formula	symmetry	case	theory	remark	result
monolayer SnSe2 on Pd(111)	-	-	ML-r2SCAN+rVV10	-	unrelaxed work of adhesion 2.02 J m-2
Ba4SbOTe	Cmcm	single Te ↔ Sb site swap, charge: 0	ML-r2SCAN	-	defect formation energy E_form of a closely spaced antisite pair 0.19 eV
ZrNi2Ga on c-BN(001)	-	-	ML-r2SCAN	-	interface energy per unit area 3.67 J m-2
MgZnAs2	P21/c	(112) surface plane	ML-r2SCAN+rVV10	-	ionization energy 4.69 eV
Ti3N	P6222	(11-21) surface plane	ML-r2SCAN+rVV10	-	surface formation energy 2.58 J m-2
amorphous Ga53Sn25In17Zn5 oxide	-	-	ML-r2SCAN+rVV10	a learned potential made the glass	density ρ 6.00 g cm⁻³
Cu(111) on V2C(110) (ζ-Fe2N structure)	-	-	ML-r2SCAN+rVV10	this method failed a lab check	reversible work per unit area to separate the interface into two free surfaces 3.43 J m-2
Ta3Pt in contact with a-ZrO2	-	-	ML-r2SCAN	a learned potential made the glass	unrelaxed W_sep 3.63 J m-2
Zn2NiAsO6	C2/c	-	ML-r2SCAN+U	-	shear modulus 65 GPa
amorphous Ta85Hf15 oxide	-	-	ML-r2SCAN+rVV10	a learned potential made the glass	density ρ 7.77 g cm⁻³
InBi4	C2/m	-	ML-r2SCAN+D4	-	shear modulus 9.0 GPa
Ba2Ag2TeO2	C2/m	-	ML-r2SCAN+rVV10	-	K_0 55 GPa
amorphous Er0.6Ge0.4O1.24N0.31 on 4H-SiC	-	-	ML-r2SCAN with hybrid band edges	a learned potential made the glass; this method failed a lab check; 4f levels left out	conduction band offset (Er0.6Ge0.4O1.24N0.31 minus 4H-SiC) 0.06 eV
amorphous K52In35Zn13 oxide	-	-	ML-r2SCAN+rVV10	a learned potential made the glass	Young's modulus of elasticity 44.1 GPa
Ti with La in solid solution (850 K)	-	-	ML-r2SCAN	-	ΔG_seg at grain boundaries -0.41 eV
Ag2HgSnTeS3	Cm	interstitial H	an ML model of the study of a defect (r2SCAN+rVV10, against HSE06's band edges)	further charges may be stable	defect formation energy E_f (E_F at midgap, most favorable chemical potentials) 0.86 eV